Estimated by a model fitted to DFT

{"formula": "I4/mmm La2BiO2(101) deposited on I4/mmm K2HgO2(001)", "xc": "ML-estimated r2SCAN+rVV10", "remark": "this method failed a lab check: work of separation", "interfacial work of separation [J m-2]": 0.7}